Machine-learning estimates, not calculations

SiC [F-43m], As migration by the interstitial mechanism, 3C, charge -1 / estimated HSE06 hybrid DFT / migration barrier 1.8 eV